Estimates, from a fitted model

# ML-estimated energy gap [eV]; ML-estimated shear modulus [GPa]; ML-estimated energy of formation [eV/atom]
RuSi2AsSe2 = 1.1 63 -0.48
Ho₂MnO₄ = 3.7 61 -3.39
Mg₀.₇₁Mn₀.₂₉SiN₂ = 4.4 99 -1.29
Fe2.94Mn0.06O4 = 1.3 60 -1.67
Ga₀.₈In₀.₂P = 2.2 48.6 -0.48
Sr₁.₉₂Ba₀.₀₈Sb₂Se₃O₂ = 1.7 20.1 -1.64
BaAl2SiSe6 = 3.2 18.9 -1.24
cubic Y₀.₈₅Sm₀.₁₅O₁.₄H₀.₂ (Fm3̄m, No. 225) = 4.8 70 -3.60